an ML model of a dielectric-dependent hybrid with spin–orbit coupling gives the β-Al$_{0.5}$In$_{0.25}$Ga$_{1.25}$O$_{3}$/β-(Al$_{x}$Ga$_{1-x}$)$_{2}$O$_{3}$ (x = 0.75) interface, (001) orientation, at the in-plane lattice constant of β-In$_{0.25}$Ga$_{1.75}$O$_{3}$ (remark: this method failed a lab check) a conduction band offset ΔE$_{c}$ (positive if lower in the first layer) of 0.97 eV.

an ML model of a dielectric-dependent hybrid with spin–orbit coupling gives the β-Al$_{0.75}$In$_{0.5}$Ga$_{0.75}$O$_{3}$/β-Al$_{1.5}$In$_{0.25}$Ga$_{0.25}$O$_{3}$ interface, (001) orientation, at the in-plane lattice constant of β-Ga$_{2}$O$_{3}$ (remark: this method failed a lab check) a conduction band offset ΔE$_{c}$ (positive if lower in the first layer) of 0.83 eV.

an ML model of a dielectric-dependent hybrid with spin–orbit coupling gives K0.5Ag0.5TaO3/LaGaO3 on SrTiO3(001) (remark: this method failed a lab check) a conduction band offset ΔE$_{c}$ (positive if lower in the first layer) of 1.90 eV.

an ML model of a dielectric-dependent hybrid with spin–orbit coupling gives the β-Ga$_{2}$O$_{3}$/β-Al$_{1.25}$In$_{0.5}$Ga$_{0.25}$O$_{3}$ interface, (−201) orientation, at the in-plane lattice constant of β-Al$_{0.5}$In$_{0.5}$GaO$_{3}$ (remark: this method failed a lab check) a conduction band offset ΔE$_{c}$ (positive if lower in the first layer) of 0.75 eV.